Estimated by a model fitted to DFT

At the surrogate DFT-HSE06 level, Li on Y's site next to interstitial Cl in cubic Y2O3 [Ia-3] (remark: shallow levels aren't counted) shows a transition level above valence band (-1/-2) of 2.86 eV. At the estimated DFT-r2SCAN level, Mn migration by the interstitial mechanism in Ga2O3 [C2/m] (β-phase, charge +4) shows a migration barrier of 1.23 eV. According to ML-predicted DFT-HSE06, a lutetium substitutional on copper neighboring a tin substitutional on copper (Lu_{Cu}–Sn_{Cu}) in cuprous oxide (Cu2O) [Pn-3m] has a binding energy (positive if they attract) (Lu_Cu(+1) + Sn_Cu(+1) → Lu_Cu–Sn_Cu(+2)) of -0.11 eV. At the surrogate DFT-HSE06 level, Sc on Hf's site next to Te on O's site in monoclinic HfO2 [P21/c] shows a binding energy (positive if they attract) (Fermi level at the host's own trapped hole's level) of 1.78 eV. At the ML-DFT-HSE06 level, interstitial magnesium (Mg_{i}) diffusion in 4H-silicon carbide (q=+2) shows a migration barrier of 2.52 eV. According to ML-predicted DFT-HSE06, an interstitial beryllium atom neighboring an interstitial fluorine atom (Be_{i}–F_{i}) in alpha-germanium has a binding energy (positive if they attract) (Be_i(0) + F_i(-1) → Be_i–F_i(-1)) of 0.47 eV. According to ML-predicted DFT-HSE06, a scandium substitutional on lanthanum neighboring the oxygen self-interstitial (Sc_{La}–O_{i}) in A-lanthanum oxide (remark: shallow levels aren't counted) has a transition level above valence band (0/-2) of 2.12 eV. According to ML-estimated DFT-r2SCAN, interstitial germanium (Ge_{i}) diffusion in diamond-cubic silicon (q=-2) has a migration barrier of 0.73 eV.